Machine-learning estimates, not calculations

Q: What does ML-predicted DFT-HSE06 give for the I_{O}–S_{O} center in bixbyite In2O3?
A: The binding energy (positive if they attract) (I_O(+1) + S_O(+2) → I_O–S_O(+3)) is -0.12 eV.

Q: What does ML-estimated DFT-HSE06 give for Re on Ga's site next to interstitial Cr in zinc-blende GaSb in F-43m?
A: The binding energy (positive if they attract) (Fermi level at the conduction band's bottom) is 0.67 eV.

Q: What does surrogate DFT-HSE06 give for the Sb_{Zr}–W_{Zr} center in monoclinic ZrO2 in P21/c?
A: The binding energy (positive if they attract) (Sb_Zr(-1) + W_Zr(+1) → Sb_Zr–W_Zr(0)) is 0.39 eV.

Q: What does estimated DFT-HSE06 give for the Ba_{Si}–F_{i} center in low quartz (SiO2)?
A: The binding energy (positive if they attract) (between neutral defects) is 2.43 eV.

Q: What does ML-DFT-HSE06 give for the As_{N}–Mn_{Al} center in wurtzite AlN?
A: The binding energy (positive if they attract) (As_N(+1) + Mn_Al(+1) → As_N–Mn_Al(+2)) is 1.31 eV.

Q: What does ML-predicted DFT-HSE06 give for the B_{N}–Cl_{i} center in h-BN?
A: The binding energy (positive if they attract) (Fermi level at the valence band's top) is 1.44 eV.

Q: What does ML-estimated DFT-HSE06 give for the Ga_{Ti}–Re_{Ti} center in rutile (TiO2)?
A: The binding energy (positive if they attract) (between neutral defects) is 2.77 eV.

Task: estimate the ML-DFT-HSE06 result for a vacancy of Si next to interstitial Co in 3C-SiC in F-43m.
Answer: binding energy (positive if they attract) (v_Si(-1) + Co_i(+1) → v_Si–Co_i(0)) 3.03 eV